Neural-network predictions for possibly hypothetical materials (not calculations)

formula	symmetry	method	interband ε2 (1.25 eV)
LaSb2	Pnma	ML-r²SCAN+rVV10	16.8
SrBa6Zn2	P4/mmm	ML-r2SCAN	19.1
Sc8Si3As9Ru14	Im-3m	ML-r2SCAN	19.4
GaSnSe3	Cmc2_1	ML-r²SCAN+rVV10	1.33
ScAsAc11	C2	ML-r2SCAN	37.8
TiLiVSn	F-43m	ML-r2SCAN	20.9
Sc2CoGa2	C2/m	ML-r2SCAN	29.8
MnNi9Zn2	P4/mmm	ML-r2SCAN	35.6
Sc2BaPt4In	P4/mmm	ML-r2SCAN	27.3
Zr5Ga3Ge	P63/mcm	ML-r2SCAN	26.1
VNi3SnTe5Se	P2_1/m	ML-r²SCAN+rVV10	20.3
Co5B2P	P2	ML-r2SCAN	34.9